Estimates, from a fitted model

# ML-estimated electron work function [electron volts]; ML-estimated bulk modulus [GPa]; ML-estimated Debye temperature [K]; ML-estimated modulus of rigidity [GPa]
La0.5Sr0.5B6, 2.63 171 850 150
Rb3CdBr5, 4.14 13.3 130 6.8
Dy3Te3Rh2I6Br3, 4.94 22.1 140 10.9
Zr3.9Sb0.1, 3.85 93 280 38.2
La0.06Sr0.94P6, 4.19 32.4 300 20.3
RbHgCl3, 5.00 26.1 160 10.3
TlAs0.91Sb0.09Se2, 4.97 21.7 140 10.3
CrPSe4, 4.92 29.3 210 17.6